A fitted model's guesses for real and hypothetical materials (not simulated directly):

Q: What does ML-r²SCAN+rVV10 with HSE06 band edges give for Cmcm NiB(111) on R3m InSe(0001) (remark: this method failed a lab check)?
A: The E_c − E_F at the interface is 0.00 eV.

Q: What does ML-r2SCAN give for NiSeCN in P6_3mc?
A: The high-frequency dielectric constant is 6.27.

Q: What does ML-r²SCAN+rVV10 give for a Co (10-10) contact to ML α-In2Se3 (octahedral In down)?
A: The unrelaxed W_sep is 3.11 J/m².

Task: estimate the ML-r²SCAN+rVV10 result for the (210) face of Cs5N2I4 in P2/m (from the bulk band edges).
Answer: IP 3.25 eV

Q: What does ML-r2SCAN give for Ba4Mg3F14 in Cmce?
A: The low-frequency dielectric constant is 10.6.

Q: What does an ML model of a dielectric-dependent hybrid + spin-orbit coupling give for Sr0.5Ca0.5SnO3/KTa0.25Nb0.75O3 on PbGeO3(001) (remark: this method failed a lab check)?
A: The conduction band offset E_c(KTa0.25Nb0.75O3) − E_c(Sr0.5Ca0.5SnO3) is -1.42 eV.

Task: estimate the ML-r²SCAN+rVV10 with HSE06 band edges result for a Td-WTe2 contact to ML GaS (remark: this method failed a lab check).
Answer: E_c − E_F at the interface 1.09 eV

Q: What does ML-r2SCAN give for the (111) face of Al27BiP26 in F-43m?
A: The specific surface energy is 1.27 J/m².

Q: What does ML-r2SCAN give for V3C2 in R-3m?
A: The room-temperature resistivity is 22.0 μΩ·cm.

Task: estimate the ML-r²SCAN+rVV10 result for ZrTeS in R3m.
Answer: bulk modulus B 30.3 GPa

Q: What does ML-HSE06 give for the Mg(Al) defect in B1 aluminium nitride (remark: further charges may be stable)?
A: The (0/-) level relative to the valence band maximum is 0.00 eV.

Task: estimate the ML-r²SCAN+U result for Ni2MnGeO6 in P-1.
Answer: shear modulus 102 GPa

Task: estimate the ML-r2SCAN result for RbBiO4 in Pmc2_1.
Answer: shear modulus 14.2 GPa

Task: estimate the ML-HSE06 + spin-orbit coupling result for the InxGa1−xAs (x = 0.4375)/MgS1−xTex (x = 0.375) heterojunction (substrate: GaAs(001)) (remark: this method failed a lab check).
Answer: conduction band offset E_c(MgS0.625Te0.375) − E_c(In0.4375Ga0.5625As) 0.86 eV

Q: What does ML-r²SCAN+rVV10 give for MgSnSbP in Cc (remark: without LO-TO splitting)?
A: The maximum zone-center phonon frequency (no LO-TO splitting) is 350 cm^-1.

Task: estimate the ML-r2SCAN result for CoRu3Ir12 in P4/mmm.
Answer: predicted bandgap energy 0.00 eV